Q: What does ML-HSE06 give for Ti substituting for Ca in NaBa3CaSiS4 (I-4) (remark: further charges may be stable)?
A: The (+1/0) level relative to the valence band maximum is 1.19 eV.

Task: estimate the ML-r2SCAN result for Mg2Rh3In (Cmmm).
Answer: ωp 5.90 eV

Q: What does ML-HSE06 with spin-orbit coupling where it matters, over all directions give for bismuth aluminum oxide (BiAlO4) (Cmmm)?
A: The average electron effective mass is 0.244 m_0.

Q: What does ML-r2SCAN give for barium uranium vanadium sulfide (Ba2UVS6) (Fm-3m)?
A: The incompressibility is 69 GPa.

Task: estimate the ML-r2SCAN result for the (0001) facet of zirconium nitride (Zr7N) (P6_3/mmc).
Answer: WF 4.21 eV

Q: What does ML-r2SCAN give for the (101) surface of Be2Cr3IrS8 (Pnma)?
A: The adsorption energy E_ads of S at the r2SCAN level is -0.67 eV.

Task: estimate the ML-r²SCAN+rVV10 with HSE06 band edges result for the Ga(010)–1L-phosphorene interface (remark: this method failed a lab check).
Answer: n-type barrier height 0.56 eV

Q: What does ML-DD-RSH-CAM give for a vacant As site in barium indium arsenide (Ba3In3As5) (R-3c) (remark: further charges may be stable)?
A: The (+1/0) level relative to the valence band maximum is 0.98 eV.

Q: What does ML-r²SCAN with HSE06 band edges give for Al on Zn's site in ZnGeN2 (Pna21) (remark: further charges may be stable)?
A: The (+1/0) level relative to the valence band maximum is 3.27 eV.

Q: What does ML-r²SCAN+rVV10 give for Mn3Ir3Pb4S8O8 (C2/m) (remark: without LO-TO splitting)?
A: The highest Γ-point phonon frequency is 667 cm⁻¹.

Task: estimate the ML-r2SCAN result for Sr(SbCl6)Cl (P-1) (absolute temperature 300 K).
Answer: isotope-pure lattice thermal conductivity (LTC) 0.46 W/m·K

Q: What does ML-r²SCAN+rVV10 give for B8C4Se9S3 (R3m)?
A: The modulus of rigidity is 44.0 GPa.

Task: estimate the ML model of the study of adsorption in HSE06+D4 (starting from r²SCAN's structures) result for a (11-2)-oriented intermetallic Sc5Mo surface (Cm).
Answer: E_ads(H) from HSE06+D4 -1.40 eV

Task: estimate the ML-r2SCAN result for a (015)-oriented intermetallic Sc6Fe2Cd surface (Immm).
Answer: WF 3.33 eV

Task: estimate the ML-HSE06, on the structure from r²SCAN+U result for V3AsO6 (R3).
Answer: electronic contribution to the dielectric constant 6.81

Task: estimate the ML-r2SCAN result for titanium germanide (TiGe) (Pnma).
Answer: mean linear CTE at 300 K 10.0 ×10⁻⁶ K⁻¹